Estimates from a network trained on simulations for possibly hypothetical materials.

ML-DFT (r2SCAN) run on FeMn2Hf (C2/m) finished: largest on-site spin moment (sphere-integrated) = 3.12 Bohr magnetons
ML-DFT (r2SCAN) run on Mg3TiSr4 (Pmm2) finished: atomisation energy per atom including spin-orbit effects = 2.09 eV atom⁻¹
ML-DFT (r2SCAN) run on Zn2GeSiN4 (Pmn21) finished: e⁻ polaron binding energy = 53 meV
ML-DFT (r2SCAN) run on Y4SiAs2Se (P2/m) finished: bulk modulus of elasticity = 78 GPa
ML-DFT (r2SCAN) run on Rh4Pd2Ag3Sr12 (Cm) finished: ω_p,min = 1.75 eV
ML-DFT (r2SCAN) run on WMo6TcCr2Mn2 (R3m) finished: crystal density = 10.3 g/cm³
ML-r²SCAN with HSE06 band edges run on SrCuSF (P4/nmm), F vacancy (remark: further charges may be stable) finished: (+/0) CTL below the CBM = 0.83 eV
ML-DFT (r2SCAN) run on Hf2C (P42/mnm) (remark: probably metallic, and in good metals electrons carry most of the heat) finished: κ_L,min = 0.91 W m⁻¹ K⁻¹